1. NaCrV4O12 [C2/c]: ML-r²SCAN+U predicted energy gap 1.94 eV
2. Mn<sub>6</sub>AlGe [P-6m2, #187]: ML-r²SCAN predicted energy gap 0.00 eV